Machine-learning estimates, not calculations

Q: What does estimated HSE06 give for interstitially diffusing Fe with charge +3 in LiTaO3 in R3c (rhombohedral)?
A: The migration barrier is 2.27 eV.

Q: What does ML-estimated HSE06 give for B interstitial [+1] in wurtzite BeO?
A: The hopping barrier for long-range diffusion is 1.19 eV.

Q: What does ML-r2SCAN give for interstitial Fe atoms [+3] in In0.5Ga0.5As, with In and Ga in alternate (001) planes (the real alloy is mostly random)?
A: The long-range migration barrier is 0.8 eV.

Task: estimate the ML-r2SCAN result for the Br interstitial in the +1 charge state in SnO2 (rutile).
Answer: energy barrier for diffusion (excluding formation) 0.53 eV

Task: estimate the surrogate r2SCAN result for interstitial Cr diffusion in YOF in R-3m (rhombohedral, charge +3).
Answer: migration energy 2.16 eV

Q: What does ML-estimated r2SCAN give for La atom at an interstitial site, q = +3 in CaF2 (fluorite-type)?
A: The energy barrier for diffusion (excluding formation) is 2.75 eV.

Task: estimate the ML-predicted r2SCAN result for the -1 state of W_C bound to a nearest-neighbour C vacancy in C (diamond-cubic).
Answer: rate-limiting migration barrier 7.99 eV

Q: What does ML-predicted r2SCAN give for diffusing Cd interstitials [+2] in zinc-blende GaP?
A: The migration barrier is 0.77 eV.

Q: What does ML-HSE06 give for Fe_i^+4 in HfO2 in P21/c (monoclinic)?
A: The diffusion barrier is 2.9 eV.

Q: What does ML-r2SCAN give for migration of interstitial Ta in SiC in F-43m (3C, charge +2)?
A: The energy barrier for diffusion (excluding formation) is 1.79 eV.

Q: What does estimated r2SCAN give for Nb migration by the interstitial mechanism in Al2O3 in R-3c (corundum, charge +5)?
A: The migration barrier is 4.74 eV.

Task: estimate the estimated r2SCAN result for Pt on interstitial sites in the 0 charge state in bixbyite In2O3.
Answer: long-range migration barrier 1.35 eV

Task: estimate the ML-HSE06 result for W_Cd + V_Cd complex with charge +2 in CdTe (zinc-blende).
Answer: kinetic barrier to long-range diffusion 1.82 eV

Task: estimate the estimated r2SCAN result for As_int^-1 in Ga2O3 (β-phase).
Answer: kinetic barrier to long-range diffusion 0.5 eV

Task: estimate the surrogate r2SCAN result for Fe atom at an interstitial site carrying total charge +2 in monoclinic ZrO2.
Answer: migration barrier 3.3 eV

Q: What does ML-predicted HSE06 give for Si(i), q = 0 in rutile TiO2?
A: The kinetic barrier to long-range diffusion is 0.9 eV.

Task: estimate the surrogate r2SCAN result for Cl on the O site paired with a O vacancy in the +3 charge state in Sc2O3 in Ia-3 (bixbyite).
Answer: migration enthalpy 1.8 eV

Task: estimate the ML-predicted HSE06 result for the +3 state of interstitial P in HfSiO4 (zircon-type).
Answer: migration energy 1.87 eV

Task: estimate the ML-HSE06 result for Mn on interstitial sites in charge state +3 in GaN (wurtzite).
Answer: kinetic barrier to long-range diffusion 1.38 eV

Q: What does ML-predicted r2SCAN give for S hopping via vacancies in Y2O3 in Ia-3 (bixbyite, on O's site, paired with a vacancy of O, charge -2)?
A: The migration barrier is 3.13 eV.

Task: estimate the ML-r2SCAN result for indium migration by the interstitial mechanism in WS2 in P63/mmc (bulk 2H, charge +1).
Answer: migration barrier 1.4 eV

Q: What does ML-estimated r2SCAN give for N_i carrying total charge -3 in GeO2 in P42/mnm (rutile)?
A: The diffusion barrier is 1.63 eV.

Task: estimate the ML-estimated HSE06 result for diffusing H interstitials in charge state -1 in ZnO (wurtzite).
Answer: diffusion barrier 1.12 eV

Q: What does surrogate r2SCAN give for the Zr interstitial in charge state 0 in zinc-blende BAs?
A: The migration energy is 2.7 eV.

Q: What does estimated r2SCAN give for interstitial N atoms, q = -1 in cuprite Cu2O?
A: The hopping barrier for long-range diffusion is 0.95 eV.

Q: What does surrogate r2SCAN give for S_i^-2 in GaAs in F-43m (zinc-blende)?
A: The rate-limiting migration barrier is 1.02 eV.

Task: estimate the estimated r2SCAN result for Ga_O + V_O complex, q = +1 in tetragonal SrTiO3.
Answer: energy barrier for diffusion (excluding formation) 1.65 eV

Task: estimate the surrogate r2SCAN result for Cd migration by the vacancy mechanism in AlN in P63mc (wurtzite, on Al's site, paired with a vacancy of Al, charge -4).
Answer: kinetic barrier to long-range diffusion 2.37 eV

Q: What does estimated r2SCAN give for P-site Cl with an adjacent P vacancy in charge state +3 in InP in F-43m (zinc-blende)?
A: The energy barrier for diffusion (excluding formation) is 2.21 eV.

Q: What does ML-HSE06 give for Y migration by the vacancy mechanism in BN in F-43m (zinc-blende, on B's site, paired with a vacancy of B, charge -3)?
A: The activation energy for migration is 3.72 eV.

Task: estimate the ML-estimated HSE06 result for interstitial Ti atoms carrying total charge +2 in ZnS (zinc-blende).
Answer: migration energy 1.26 eV

Q: What does surrogate HSE06 give for the Ta_Ga-V_Ga pair in the -2 charge state in zinc-blende GaSb?
A: The migration barrier is 1.95 eV.